{"compound": "Er2MoO6", "space_group": "C2/c", "system": "at 300 K", "method": "ML-DFT (r2SCAN)", "phonon thermal conductivity of the isotopically pure crystal [W/m·K]": 2.8}
{"compound": "MgZnGeO4", "space_group": "Pnma", "system": "temperature: 300", "method": "ML-DFT (r2SCAN)", "isotopically pure average lattice thermal conductivity at 300 K (r2SCAN, BTE) [W/m·K]": 5}